# A fitted model's guesses for possibly hypothetical materials (not calculations)

crystal; space group; system; method; remark; result
melt-quenched amorphous (SnO2)0.69(HfO2)0.31; -; -; ML-r²SCAN; a learned potential made the glass; static dielectric constant 16
melt-quenched amorphous Ga18Si31Sb10S41; -; -; ML-r²SCAN+D3; a learned potential made the glass; estimated gap without tail states 1.7 eV
orthorhombic Pb2PoO6; Pbcn, #60; -; ML-HSE06; -; estimated band gap 1.6 eV
tetragonal ScSnTe2 (102) surface; I-42d, #122; -; ML-r²SCAN; -; surface energy 0.2 J/m2
Ga0.5625Al0.4375Sb/In0.625Al0.375P0.375Sb0.625 heterostructure, pseudomorphic on GaSb(001); -; -; ML-HSE06 + spin-orbit coupling; this method failed a lab check; electron barrier from the first layer into the second -0.4 eV
NbS deposited on Si(110); -; -; ML-r²SCAN with HSE06 band edges; this method failed a lab check; electron barrier 0.2 eV
InSb; P63mc; Mg on In's site, in the growth that favours it most; ML-r²SCAN+rVV10 with HSE06 band edges; further charges may be stable; formation energy with Fermi level in mid gap 0.3 eV
orthorhombic PbSc2O4; Pnma, #62; -; ML-r²SCAN+rVV10; -; bulk modulus 150 GPa